Estimates from a network trained on simulations for known or invented materials (not simulated directly):

| Formula | Symmetry | Case | Theory | Remark | Transition level above valence band (0/-1) [eV] |
|---|---|---|---|---|---|
| ordered InAgSn0.75Ge0.25S4 | P4122 | Sr_Ag center | ML-HSE | further charges may be stable | 1.59 |
| Sr6Y2Ga4O15 | C2 | Mg on Ga's site | ML-r2SCAN with HSE06 band edges | further charges may be stable | 1.22 |
| Ca2PdO4 (calcium palladium oxide) | Pbam | B_Ca center | ML-r2SCAN with HSE06 band edges | further charges may be stable | 2.15 |
| Ti2Os3Ge (titanium osmium germanide) | P-3m1 | v_Ti center | ML-r2SCAN with HSE06 band edges | further charges may be stable | 0.14 |
| InAlAs2S6 | Fdd2 | As vacancy | ML-HSE | further charges may be stable | 1.27 |
| Lu2WO6 (lutetium tungsten oxide) | P212121 | Ge_W center | ML-HSE | further charges may be stable | 1.37 |
| Y2O3 (yttrium oxide) | Pnma | Fe_Y center | ML-HSE | further charges may be stable | 2.25 |
| ZnBeTe2 | Pmn21 | Cu on Be's site | ML-r2SCAN+rVV10 with HSE06 band edges | further charges may be stable | 0.17 |
| ordered CdTe0.25Se0.75 | P-43m | Li_Cd center | ML-HSE | further charges may be stable | 0.09 |
| LiMnSb (lithium manganese antimonide) | P4/nmm | Li_Sb center | ML-r2SCAN with HSE06 band edges | further charges may be stable | 0.56 |
| double perovskite TiMgLa2O6 | - | N_O center | ML-r2SCAN with HSE06 band edges | further charges may be stable | 1.80 |
| LuNbO4 | P2/c | interstitial H | ML-HSE | further charges may be stable | 4.28 |
| Ca4P6N12S | I-43m | v_N center | ML-r2SCAN with HSE06 band edges | further charges may be stable | 3.23 |
| NaCl3 (sodium chloride) | Pnma | Cl_Na center | ML-HSE | further charges may be stable | 2.51 |
| In4C3O12 | P1 | Cr_C center | ML-HSE | further charges may be stable | 2.76 |
| Sc2BaGe2O8 | P21/c | Mg_Ge center | ML-r2SCAN with HSE06 band edges | further charges may be stable | 1.76 |